Learned estimates of DFT results for real and hypothetical materials (not simulated directly).

ML-r2SCAN run on amorphous Ta42Al27W21La10 oxide (remark: a learned potential made the glass) finished: static dielectric constant = 13.0
ML-r2SCAN+rVV10 run on I-4 ZnGa2S4(100) on Pbcn V2C(110) (remark: this method failed a lab check) finished: work of separation = 3.15 J/m²
ML-r2SCAN+rVV10 with HSE06 band edges run on Ni(111) on Bi2O3(010) (bismite structure) finished: electron barrier = 1.27 eV
ML-r2SCAN run on monoclinic Ti5O2 (C2/m) finished: phonon-limited resistivity at 300 K = 77 μΩ cm
ML-r2SCAN with HSE06 band edges run on SrGdMgTaO6 (Pc), Nb on Ta's site (remark: further charges may be stable) finished: transition level above valence band (+1/0) = 1.15 eV
an ML model of a learned potential run on amorphous As70Al30 oxide finished: density = 3.28 g/cm³
ML-r2SCAN run on Tb3Al13CrAs6O36 (C2) finished: static permittivity = 10.4
ML-r2SCAN+rVV10 run on hexagonal Sr5Sb3 (P6_3/mcm) (remark: without LO-TO splitting) finished: top optical phonon = 167 cm-1
ML-r2SCAN run on triclinic Tm2Zn2Cd2SnMo (P-1) finished: energy of formation = -0.27 eV/atom
ML-r2SCAN run on La4DyBi5O15 (P21/c) finished: mean lattice thermal conductivity with one isotope of each element at 300 K by the Boltzmann equation in r2SCAN = 1.67 W/(m K)
ML-r2SCAN+rVV10 with HSE06 band edges run on monoclinic ordered Mg0.5Cd0.5Te0.25Se0.75 (C2), substitutional lithium on the magnesium site (remark: further charges may be stable) finished: transition level above valence band (0/-1) = 0.55 eV
ML-r2SCAN run on orthorhombic Ca2ZnGa3 (Fmmm) finished: bulk modulus = 53 GPa
ML-r2SCAN run on tetragonal SmBiO2Br2 (P4mm), neutral bromine vacancy, Br-rich finished: defect formation energy = 3.32 eV
ML-r2SCAN+U run on orthorhombic AlV3FeO7 (Pca2_1), at 300 kelvin finished: isotopically pure lattice thermal conductivity = 8.2 W/(m K)
ML-r2SCAN run on Zr2MoTc (Fm-3m), (211) surface finished: adsorption energy of S by r2SCAN = -3.63 eV
ML-r2SCAN+rVV10 with HSE06 band edges run on Ho(0001)/As2S3(010) contact (remark: this method failed a lab check; 4f levels left out) finished: electron barrier = 1.44 eV
ML-r2SCAN run on trigonal SrIrTeO6 (P312) (remark: without LO-TO splitting) finished: top optical phonon = 680 cm-1
ML-r2SCAN with HSE06 band edges run on triclinic Sr3Al4O9 (P-1), aluminum vacancy, growth conditions most conducive to defect formation (remark: further charges may be stable) finished: formation energy with Fermi level in mid gap = 3.94 eV
ML-r2SCAN run on (01-1) triclinic Sn5As6 surface (P-1) finished: surface energy = 0.35 J/m2
ML-HSE06 run on amorphous Ga30Ge6Se64 (remark: a learned potential made the glass) finished: predicted gap without tail states = 2.29 eV
ML-r2SCAN run on orthorhombic Sn5Si2As6 (Pbam) finished: mean electron mass = 0.272 m_e
ML-r2SCAN+rVV10 run on amorphous Ge45Sb6S49 (remark: a learned potential made the glass) finished: Young's modulus = 33.9 GPa
ML-r2SCAN run on (11-20) trigonal Zn3Ni3Hg2O8 surface (P3m1) finished: surface energy = 0.92 J/m2
ML-r2SCAN+rVV10 with HSE06 band edges run on LaPO4(001) (monazite structure)/Zn(0001) interface finished: electron barrier = 2.97 eV
ML-r2SCAN run on orthorhombic La2IrPtAl4 (Amm2) finished: bulk modulus = 88 GPa
ML-r2SCAN run on orthorhombic Li3Pd13 (Amm2) finished: bulk modulus = 143 GPa
ML-r2SCAN run on amorphous Ge28S27Te22Se23 (remark: a learned potential made the glass) finished: static dielectric constant = 9.9
ML-HSE06 run on orthorhombic ordered Cs0.5Li0.5DyS2 (Cmcm) finished: energy of formation = -2.05 eV/atom
ML-HSE06 + SOC run on interface of Ge with In0.0625Al0.125Ga0.8125P0.875Sb0.125 grown on InP(001) (remark: this method failed a lab check) finished: electron barrier from the first layer into the second = 0.34 eV
ML-r2SCAN with HSE06 band edges run on orthorhombic Lu4HfO8 (Cmc2_1), oxygen vacancy (remark: further charges may be stable) finished: transition level above valence band (+1/0) = 4.04 eV
ML-r2SCAN+rVV10 run on Rb2MnP2S6 (Aea2), at 300 K finished: isotopically pure lattice thermal conductivity = 0.56 W/(m K)
ML-r2SCAN run on Chevrel phase LuMo6S8 finished: plasma frequency = 1.52 eV